# Machine-learning estimates for possibly hypothetical materials

ML-hybrid DFT (HSE06) gives Hf4Nb3S6 [No. 221] an estimated band gap of 0.0 eV. ML-r²SCAN with HSE06's shift gives amorphous Zn0.52W0.27Si0.21O1.75 (remark: a learned potential made the glass; this method failed a lab check) an estimated Tauc gap of 4.3 eV. ML-r²SCAN+rVV10 gives K6CdAs2Se [No. 166] (at 300 kelvin) an isotopically pure lattice thermal conductivity of 0.9 W/(m K). ML-DFT (r2SCAN) predicts that LaNi7Pt24 [No. 221] has a bulk modulus of 230 GPa.